Estimates, from a fitted model

Each compound, then its ML-estimated band gap [electron-volts]
HoNi0.97Pd0.03Sb: 0.14
YbP0.8As0.2O4: 4.3
Ga0.98Te2Sb2Fe0.02Cl4: 1.8
CsYS2: 3.9
Ba5In4O7Te4: 1.9
Al0.29In0.71As: 1.0
CaO4Y2: 5.7
NdI2.4Br0.6: 3.0
HfPbS0.12O2.88: 3.3
Hf0.9Ti0.1N1.33: 1.8
GeBiTe3: 0.15
CdRbS3Yb: 2.7
CsCu2Nb3O10: 2.3
O5Sn2Zn: 3.4
Ba10TiSi3O6: 0.64
In2K2Sb2Se9: 1.7
Rb0.75Na0.25MnF3: 7.0
BiOBr0.11I0.89: 1.7
Br4O13Sb2: 4.0
cubic Ge0.93Sn0.07 (Fd-3m, no. 227): 0.54
Ba0.1Ca1.9ZnWO6: 3.6
BaSbSe3: 1.4
N2O7Ti: 3.5
KB0.99Er0.01O2: 5.8